ML-r²SCAN with HSE06 band edges gives an O self-interstitial in La3MoO6 [P21/c] (in the growth that favours it most) (remark: further charges may be stable) a formation energy with Fermi level in mid gap of 0.19 eV.